## Sc3RhC4 (space group No. 71)
ML-r²SCAN, from the Fermi surface results
⟨ω_p⟩: 2.99 eV

## Ba2AlSn (space group No. 225)
ML-r2SCAN meta-GGA results
ω_p: 3.59 eV

## LaCdZn2Pd (space group No. 119)
ML-r2SCAN meta-GGA results
modulus of rigidity (G): 15.8 GPa

## BiSb2S5 (space group C2), (11-1) surface
ML-r²SCAN+rVV10 results
ionization potential (IP): 5.53 eV